A fitted model's guesses for real and hypothetical materials.

Crystal  Method  Remark  Reversible work per unit area to separate the interface into two free surfaces [J m⁻²]
Pt(111) on CoSi2(110) (fluorite structure)  ML-r2SCAN+rVV10  this method failed a lab check  4.46
ζ-Fe2N-structured Mo2C(110) with an Ir(111) overlayer  ML-r2SCAN+rVV10  this method failed a lab check  4.74
TiN(001) on YF3(111) (β-YF3 structure)  ML-r2SCAN+rVV10  this method failed a lab check  0.88
C49-structured HfSi2(111) with a Pt3Sn(111) overlayer  ML-r2SCAN+rVV10  this method failed a lab check  3.16
Al3Sc(111) on Nb-ended NbB2(0001) (aluminium diboride structure)  ML-r2SCAN+rVV10  this method failed a lab check  4.02
TiAl-terminated antiperovskite-structured Ti3AlN(001) with an Al3Sc(111) overlayer  ML-r2SCAN+rVV10  this method failed a lab check  2.56
Ni(111) on VB(111) (CrB structure)  ML-r2SCAN+rVV10  this method failed a lab check  4.89
rock salt-structured SrO(110) with a V(110) overlayer  ML-r2SCAN+rVV10  this method failed a lab check  2.11
α-MoB-structured WB(110) with a Pt(111) overlayer  ML-r2SCAN+rVV10  this method failed a lab check  4.17
orthorhombic perovskite-structured YAlO3(100) with a Pb(111) overlayer  ML-r2SCAN+rVV10  this method failed a lab check  0.59
Pd(001) on WC-ended W2C(110) (ζ-Fe2N structure)  ML-r2SCAN+rVV10  this method failed a lab check  4.37
lithiophosphate-structured Li3PO4(010) with a Zn(0001) overlayer  ML-r2SCAN+rVV10  this method failed a lab check  0.42
zabuyelite-structured Li2CO3(001) with a TiN(001) overlayer  ML-r2SCAN+rVV10  this method failed a lab check  0.51
wurtzite-structured BeO(11−20) with a NiAl(110) overlayer  ML-r2SCAN+rVV10  this method failed a lab check  0.58
Co(0001) on Sr-ended SrVO3(001) (cubic perovskite structure)  ML-r2SCAN+rVV10  this method failed a lab check  1.22
bixbyite-structured Sc2O3(110) with a V(110) overlayer  ML-r2SCAN+rVV10  this method failed a lab check  2.01
rock salt-structured MgO(001) with a Hf(0001) overlayer  ML-r2SCAN+rVV10  this method failed a lab check  1.05
ζ-Fe2N-structured V2C(111) with a Co(0001) overlayer  ML-r2SCAN+rVV10  this method failed a lab check  3.85
zircon-structured ScPO4(100) with a Pb(001) overlayer  ML-r2SCAN+rVV10  this method failed a lab check  0.35
TaN-terminated ε-Fe2N-structured Ta2N(−12−11) with a Bi(0001) overlayer  ML-r2SCAN+rVV10  this method failed a lab check  1.52
rock salt-structured VC(110) with a Cu3Au(111) overlayer  ML-r2SCAN+rVV10  this method failed a lab check  3.28
rock salt-structured CaO(110) with an AgMg(110) overlayer  ML-r2SCAN+rVV10  this method failed a lab check  1.46
Sr-terminated cubic perovskite-structured SrVO3(001) with a Cu3Au(111) overlayer  ML-r2SCAN+rVV10  this method failed a lab check  1.07
B-terminated CuAl2-structured W2B(001) with an Ir(111) overlayer  ML-r2SCAN+rVV10  this method failed a lab check  4.94
Sr-terminated orthorhombic perovskite-structured SrHfO3(101) with a Sb(0001) overlayer  ML-r2SCAN+rVV10  this method failed a lab check  0.37
rutile-structured SnO2(100) with a Mg(0001) overlayer  ML-r2SCAN+rVV10  this method failed a lab check  3.33
anti-CdI2-structured Nb2C(01−11) with a Cu3Au(111) overlayer  ML-r2SCAN+rVV10  this method failed a lab check  3.13
MnP-structured IrSi(011) with a Rh(111) overlayer  ML-r2SCAN+rVV10  this method failed a lab check  4.12
Rh(111) on TaN-ended TaN(11−21) (ε-TaN structure)  ML-r2SCAN+rVV10  this method failed a lab check  3.96
orthorhombic perovskite-structured NaTaO3(120) with an Ir(001) overlayer  ML-r2SCAN+rVV10  this method failed a lab check  1.32
Al2O3(0001) (corundum type) with a Sb(0001) overlayer  ML-r2SCAN+rVV10  this method failed a lab check  0.42
α-MoB-structured MoB(110) with a Ni(111) overlayer  ML-r2SCAN+rVV10  this method failed a lab check  4.26